# Machine-learning estimates

ML-r²SCAN predicts that Ba3PF3 (space group P21/m) has a hole density-of-states effective mass of 4.9 m_e.